Estimated by a model fitted to DFT

When one Sc atom in place of a host Zr atom in the first coordination shell of the W-on-Zr substitution in monoclinic ZrO2 is calculated with surrogate HSE06, the defect-pair binding energy for Sc_Zr(-1) + W_Zr(+1) → Sc_Zr–W_Zr(0) is 0.31 eV.

When interstitial C next to interstitial Na in 4H-SiC (P63mc) is calculated with ML-estimated HSE06, the binding energy for all-neutral constituents is 1.99 eV.

We ran estimated HSE06 on Mg on Hf's site next to interstitial O in monoclinic HfO2 and found that its binding energy of the complex formed via Mg_Hf(0) + O_i(+1) → Mg_Hf–O_i(+1) is 1.33 eV.

When Pd on the Si sublattice in the first coordination shell of substitutional Pd on the Si site in c-Si is calculated with estimated HSE06, the binding energy in the neutral charge state is 1.27 eV.

When Li in place of one Al atom next to substitutional Zr on the Al sublattice in α-Al2O3 is calculated with surrogate HSE06, the pair binding energy (Li_Al(-2) + Zr_Al(+1) → Li_Al–Zr_Al(-1)) is 1.32 eV.